According to ML-r2SCAN+U, Cd2 La8 Mn4 O21 Sb2 Sc2 (P1) has an energy advantage of parallel spin alignment over the best alternative arrangement of -47 meV per magnetic atom.

According to ML-DFT-r2SCAN, AlZn3In2Fe6 (Cmm2) has an energy advantage of parallel spin alignment over the best alternative arrangement of 4 meV per magnetic atom.